* monoclinic SrPtZn<sub>11</sub> [C2/m, No. 12]: ML-r2SCAN meta-GGA unscreened plasma frequency 5.33 eV
* Ag4SF3 [P2/c]: ML-r2SCAN meta-GGA unscreened plasma frequency 1.71 eV
* monoclinic Ba<sub>10</sub>Zn<sub>5</sub>Ag<sub>2</sub>Pt<sub>3</sub> [C2/m, No. 12]: ML-r²SCAN+rVV10 unscreened plasma frequency 1.89 eV
* YSc2Al2Au2 [Imma]: ML-r²SCAN, from the Fermi surface mean intraband plasma frequency 2.89 eV
* monoclinic Ca<sub>4</sub>Pt [C2/m, No. 12]: ML-r2SCAN meta-GGA unscreened plasma frequency 2.96 eV
* Sc2CuAu3 [P4mm]: ML-r2SCAN meta-GGA unscreened plasma frequency 4.21 eV
* tetragonal Lu<sub>2</sub>SiSe [I4<sub>1</sub>/amd, No. 141]: ML-r2SCAN meta-GGA unscreened plasma frequency 2.23 eV
* tetragonal MgIr<sub>4</sub>Zn<sub>8</sub> [I4/mmm, No. 139]: ML-r2SCAN meta-GGA unscreened plasma frequency 5.22 eV
* cubic La<sub>8</sub>Bi<sub>2</sub>Sb<sub>7</sub>As<sub>2</sub>P<sub>2</sub> [F-43m, No. 216]: ML-r²SCAN+rVV10 unscreened plasma frequency 2.76 eV
* Rh2FeGe [I4/mmm]: ML-r2SCAN meta-GGA unscreened plasma frequency 5.44 eV
* monoclinic Ba<sub>3</sub>Ca<sub>3</sub>Ga<sub>2</sub>Rh<sub>2</sub> [Pm, No. 6]: ML-r2SCAN meta-GGA unscreened plasma frequency 1.84 eV
* orthorhombic ordered Ta<sub>0.5</sub>Nb<sub>0.5</sub>B [Amm2, No. 38]: ML-r2SCAN meta-GGA unscreened plasma frequency 4.82 eV